Output of a DFT surrogate for real and hypothetical materials (not simulated directly)

We ran ML-r²SCAN on Cu₄MgN₂(TeN₄)₂ (C2/m, monoclinic) and found that its logarithmic volume derivative of the magnetic moment is 0.67.

When EuIrSi3 (I4mm) is calculated with ML-r²SCAN, the logarithmic volume derivative of the magnetic moment is 0.03.

When Ho₂FeBPt₇ (R3̄m, rhombohedral) is calculated with ML-r²SCAN (remark: 4f moments left out), the logarithmic volume derivative of the magnetic moment is 0.42.

When Ba₆Sr₃Mg₃Ti₅Ru (P3m1, trigonal) is calculated with ML-r²SCAN, the logarithmic volume derivative of the magnetic moment is 0.64.

We ran ML-r²SCAN on TiMnCoCu (C2/m, monoclinic) and found that its logarithmic volume derivative of the magnetic moment is 1.09.

When Mn₂O(PO₄) (I4₁/amd, tetragonal) is calculated with ML-r²SCAN+U, the logarithmic volume derivative of the magnetic moment is 0.15.

When FeAl₂TeO₆ (C2/c, monoclinic) is calculated with ML-r²SCAN+U, the logarithmic volume derivative of the magnetic moment is 0.05.

When NiTi₁₁O₂₄ (Imm2, orthorhombic) is calculated with ML-r²SCAN+U, the logarithmic volume derivative of the magnetic moment is 0.58.

We ran ML-r²SCAN on Ca₁₂Hf₂ZrCuIr₂ (C2/m, monoclinic) and found that its logarithmic volume derivative of the magnetic moment is 0.69.

When Ni₁₂TeS₂F₃₀ (R3m, rhombohedral) is calculated with ML-r²SCAN, the logarithmic volume derivative of the magnetic moment is 0.05.

We ran ML-r²SCAN+U on double perovskite Ca₂NiWO₆ and found that its logarithmic volume derivative of the magnetic moment is 0.01.

We ran ML-r²SCAN on CoNi₆Hf (P4/mmm, tetragonal) and found that its logarithmic volume derivative of the magnetic moment is 0.63.

When FeC₂TeO₈ (P1̄, triclinic) is calculated with ML-r²SCAN+U, the logarithmic volume derivative of the magnetic moment is -0.02.

When BaFe(CO3)2 (P-1) is calculated with ML-r²SCAN+U+rVV10, the logarithmic volume derivative of the magnetic moment is 0.03.

We ran ML-r²SCAN on Dy₂Zn₂Ni₃Sn₂Rh₄ (R3̄m, rhombohedral) (remark: 4f moments left out) and found that its logarithmic volume derivative of the magnetic moment is 4.45.

We ran ML-r²SCAN on Ti4V3Co3Re9 (P63/mmc) and found that its logarithmic volume derivative of the magnetic moment is 5.47.